| Compound | Space group | Theory | Bulk modulus [GPa] |
|---|---|---|---|
| BaIrSi | P4/nmm | ML-r2SCAN+rVV10 | 35.4 |
| NbTlK2CsO3F3 | I4mm | ML-r2SCAN+rVV10 | 48.9 |
| C14H12FNO2 | Pc | ML-r2SCAN+rVV10 | 13.0 |
| Ca3SrSe4 | P4/mmm | ML-r2SCAN meta-GGA | 50.2 |
| Tl2Cu3S6O18 | P-1 | ML-r2SCAN meta-GGA | 25.0 |
| Cu8Ag4BiSb3 | P-43m | ML-r2SCAN+rVV10 | 107 |
| Y7TiGeW7O32 | P1 | ML-r2SCAN+U | 151 |
| BiAu3 | Pmmn | ML-r2SCAN meta-GGA | 94 |